Surrogate-model predictions (not simulated directly).

compound; theory; remark; result
β-(AlₓGa₁₋ₓ)₂O₃ (x = 0.375)/β-Al₀.₅In₀.₂₅Ga₁.₂₅O₃ heterostructure (substrate: β-Al₀.₂₅In₀.₅Ga₁.₂₅O₃(010)); an ML model of a dielectric-dependent hybrid+SOC; this method failed a lab check; band offset VBM(β-Al₀.₇₅Ga₁.₂₅O₃) − VBM(β-Al₀.₅In₀.₂₅Ga₁.₂₅O₃) -0.05 eV
KNbO3/YLuO3 on Ba0.5Sr0.5HfO3(001); an ML model of a dielectric-dependent hybrid+SOC; this method failed a lab check; band offset VBM(KNbO₃) − VBM(YLuO₃) 0.10 eV
Ba₀.₅Pb₀.₅Sn₀.₇₅Ti₀.₂₅O₃/strontium stannate heterostructure (substrate: Sr₀.₅Pb₀.₅HfO₃(001)); an ML model of a dielectric-dependent hybrid+SOC; this method failed a lab check; band offset VBM(Ba₀.₅Pb₀.₅Sn₀.₇₅Ti₀.₂₅O₃) − VBM(SrSnO₃) 0.78 eV
β-(AlₓGa₁₋ₓ)₂O₃ (x = 0.375)/β-Al₀.₂₅In₀.₂₅Ga₁.₅O₃ heterostructure (substrate: β-Al₁.₂₅In₀.₅Ga₀.₂₅O₃(010)); an ML model of a dielectric-dependent hybrid+SOC; this method failed a lab check; band offset VBM(β-Al₀.₇₅Ga₁.₂₅O₃) − VBM(β-Al₀.₂₅In₀.₂₅Ga₁.₅O₃) 0.01 eV
Ba0.5Sr0.5ZrO3/SrZrO3 on SrZrO3(001); an ML model of a dielectric-dependent hybrid+SOC; this method failed a lab check; band offset VBM(Ba₀.₅Sr₀.₅ZrO₃) − VBM(SrZrO₃) 0.07 eV
β-Al₀.₇₅In₀.₅Ga₀.₇₅O₃/β-(AlₓGa₁₋ₓ)₂O₃ (x = 0.625) heterostructure (substrate: β-Al₁.₅Ga₀.₅O₃(001)); an ML model of a dielectric-dependent hybrid+SOC; this method failed a lab check; band offset VBM(β-Al₀.₇₅In₀.₅Ga₀.₇₅O₃) − VBM(β-Al₁.₂₅Ga₀.₇₅O₃) 0.46 eV
BaHf0.75Ti0.25O3/SrSnO3 on PrScO3(001); an ML model of a dielectric-dependent hybrid+SOC; this method failed a lab check; band offset VBM(BaHf₀.₇₅Ti₀.₂₅O₃) − VBM(SrSnO₃) 0.41 eV
β-Al₀.₂₅In₀.₂₅Ga₁.₅O₃/β-(AlₓGa₁₋ₓ)₂O₃ (x = 0.75) heterostructure (substrate: β-Al₀.₂₅Ga₁.₇₅O₃(001)); an ML model of a dielectric-dependent hybrid+SOC; this method failed a lab check; band offset VBM(β-Al₀.₂₅In₀.₂₅Ga₁.₅O₃) − VBM(β-Al₁.₅Ga₀.₅O₃) 0.31 eV
CaHfO3/KTa0.5Sb0.5O3 on SrTiO3(001); an ML model of a dielectric-dependent hybrid+SOC; this method failed a lab check; band offset VBM(CaHfO₃) − VBM(KTa₀.₅Sb₀.₅O₃) 0.35 eV
BiGaₓSc₁₋ₓO₃ (x = 0.75)/Sr₀.₅Ca₀.₅Sn₀.₇₅Ge₀.₂₅O₃ heterostructure (substrate: SrTiO₃(001)); an ML model of a dielectric-dependent hybrid+SOC; this method failed a lab check; band offset VBM(BiGa₀.₇₅Sc₀.₂₅O₃) − VBM(Sr₀.₅Ca₀.₅Sn₀.₇₅Ge₀.₂₅O₃) 1.58 eV
barium titanate/Sr₀.₅Pb₀.₅Hf₀.₇₅Ti₀.₂₅O₃ heterostructure (substrate: LaSc₀.₇₅In₀.₂₅O₃(001)); an ML model of a dielectric-dependent hybrid+SOC; this method failed a lab check; band offset VBM(BaTiO₃) − VBM(Sr₀.₅Pb₀.₅Hf₀.₇₅Ti₀.₂₅O₃) -0.54 eV
LaAlₓY₁₋ₓO₃ (x = 0.75)/LaAlₓSc₁₋ₓO₃ (x = 0.75) heterostructure (substrate: KTa₀.₅Nb₀.₅O₃(001)); an ML model of a dielectric-dependent hybrid+SOC; this method failed a lab check; band offset VBM(LaAl₀.₇₅Y₀.₂₅O₃) − VBM(LaAl₀.₇₅Sc₀.₂₅O₃) -0.03 eV